Task: estimate the ML-r²SCAN result for Cu2Co7 (space group P-1, No. 2).
Answer: universal anisotropic index 1.5

Q: What does ML-r²SCAN give for Mg4GaGe5 (space group P4/mmm, No. 123)?
A: The universal anisotropic index is 4.

Task: estimate the ML-r2SCAN+rVV10 result for Ta2PtSe2S4 (space group C2/m).
Answer: universal anisotropic index 5

Task: estimate the ML-r2SCAN+rVV10 result for Ba5SSe4 (space group Immm).
Answer: universal anisotropic index 1.1

Q: What does ML-r²SCAN give for AlZn4InGe6 (space group P1, No. 1)?
A: The universal anisotropic index is 0.6.

Task: estimate the ML-r²SCAN result for YMn42B12Pt6W5 (space group P4/mmm, No. 123).
Answer: universal anisotropic index 0.17

Q: What does ML-r²SCAN give for Nb5AgTe14Pt4 (space group Pca21, No. 29)?
A: The universal anisotropic index is 1.4.

Task: estimate the ML-r²SCAN result for TaTi4FeAs2Pd2Pt2 (space group Pm, No. 6).
Answer: universal anisotropic index 0.4

Task: estimate the ML-r²SCAN result for GdHf4Mg4GaN9 (space group R-3m, No. 166).
Answer: universal anisotropic index 0.15

Task: estimate the ML-r²SCAN result for CaAgRhF6 (space group P42nm, No. 102).
Answer: universal anisotropic index 4

Q: What does ML-r²SCAN give for Co5GaS8 (space group F-43m, No. 216)?
A: The universal anisotropic index is 0.13.

Q: What does ML-r²SCAN give for Ti8RhZn2 (space group P-1)?
A: The universal anisotropic index is 1.1.

Task: estimate the ML-r2SCAN+rVV10 result for In3As2Te (space group P-3m1).
Answer: universal anisotropic index 0.26

Task: estimate the ML-r²SCAN result for SrRh2Ag2 (space group I4/mmm, No. 139).
Answer: universal anisotropic index 0.7

Task: estimate the ML-r²SCAN result for InHfNbO6 (space group P-31c, No. 163).
Answer: universal anisotropic index 0.3

Q: What does ML-r2SCAN+U give for SrYMo2O8 (space group I-4)?
A: The universal anisotropic index is 0.8.

Q: What does ML-r2SCAN+U give for Sr6Ti3Nb2O15 (space group P6322, No. 182)?
A: The universal anisotropic index is 0.10.

Q: What does ML-r²SCAN give for YIr2SnSb (space group P4/nmm)?
A: The universal anisotropic index is 0.4.

Task: estimate the ML-r²SCAN result for ThSc4Ni24Mo3 (space group Pmm2, No. 25).
Answer: universal anisotropic index 0.15

Task: estimate the ML-r²SCAN result for Hf2Ge3Si (space group C2221).
Answer: universal anisotropic index 0.20

Task: estimate the ML-r²SCAN result for Ca3Co4Fe4 (space group Immm, No. 71).
Answer: universal anisotropic index 0.5

Task: estimate the ML-r²SCAN result for Nb4V3GaSiAu (space group Pnma, No. 62).
Answer: universal anisotropic index 0.21

Task: estimate the ML-r²SCAN result for Cr2Be7Al2Si (space group P-3m1, No. 164).
Answer: universal anisotropic index 0.16

Task: estimate the ML-r²SCAN result for HfFeSnMo2Pd5 (space group P-3, No. 147).
Answer: universal anisotropic index 0.7

Task: estimate the ML-r²SCAN result for Ta2Ru3Pd (space group Cmmm, No. 65).
Answer: universal anisotropic index 0.4

Task: estimate the ML-r²SCAN result for ScHfZr6 (space group Amm2, No. 38).
Answer: universal anisotropic index 0.05

Task: estimate the ML-r²SCAN result for CoPt4 (space group R-3m, No. 166).
Answer: universal anisotropic index 1.0

Task: estimate the ML-r²SCAN result for Sr2NiCo4As3 (space group P-4m2, No. 115).
Answer: universal anisotropic index 0.3

Task: estimate the ML-r²SCAN result for La6RuIr2Pd (space group Cm, No. 8).
Answer: universal anisotropic index 0.8

Q: What does ML-r2SCAN+rVV10 give for RbMg6SnBF20 (space group P21/m)?
A: The universal anisotropic index is 1.0.

Q: What does ML-r2SCAN+rVV10 give for Sr4SbAsTe2 (space group P2/m, No. 10)?
A: The universal anisotropic index is 0.9.

Task: estimate the ML-r²SCAN result for CaY6Mg2O12 (space group C2/c).
Answer: universal anisotropic index 0.20